## tetragonal Zn₃MgS₄ (I4̄2m, #121)
ML-r2SCAN meta-GGA results
incompressibility: 73 GPa

## hexagonal SrSc₅In₃ (P6₃/mcm, #193)
ML-r2SCAN meta-GGA results
incompressibility: 58 GPa

## monoclinic Ti₃NbZn₂ (C2, #5)
ML-r2SCAN meta-GGA results
incompressibility: 125 GPa

## triclinic MnAlCoCuSi (P1, #1)
ML-r2SCAN meta-GGA results
incompressibility: 148 GPa

## rhombohedral Y₈KO₄S₃ (R3̄m, #166)
ML-r2SCAN meta-GGA results
incompressibility: 90 GPa

## orthorhombic Sc₅As₄Se (Cmm2, #35)
ML-r²SCAN+rVV10 results
incompressibility: 92 GPa

## orthorhombic Zr₆Sc₆Ta₃C₁₁ (P2₁2₁2₁, #19)
ML-r2SCAN meta-GGA results
incompressibility: 164 GPa

## hexagonal CsSc₃Bi₅ (P6/mmm, #191)
ML-r2SCAN meta-GGA results
incompressibility: 26.2 GPa